formula; symmetry; system; method; remark; result
TiAl(101)/MnP-structured NiGe(011); -; -; ML-r2SCAN+rVV10; this method failed a lab check; interfacial work of adhesion (bounded above by 2γ of the metal) 2.84 J m-2
O23Sn4Tb4Ti3Zn3; No. 2; T/K = 300; ML-r2SCAN; -; median free path of the heat carriers 55 nm
CuFeZnZr; No. 189; -; ML-r2SCAN; -; spin polarization at the Fermi level -7 %
AlGeLa6Pd2; No. 189; -; ML-r2SCAN; -; volume per atom 29.2 Å3/atom
AgBiHgCl6; P312; -; ML-r2SCAN+rVV10 shifted to the HSE06 gap; -; refractive index n (λ → ∞) 2.05
cubic PbTe(100) on top of cubic NdZn(111); -; -; ML-r2SCAN+rVV10; -; smallest cross-interface atomic separation 2.80 Å
GaAs/InAs1−xPx (x = 0.8125) interface, pseudomorphic on In0.0625Ga0.9375P(001); -; -; ML-HSE06+SOC; -; estimated band gap of InAs0.1875P0.8125 1.06 eV
Cs2SeI6; Fm-3m; -; ML-r2SCAN+rVV10; -; estimated volume deformation potential of the minimum direct band gap 1.70 eV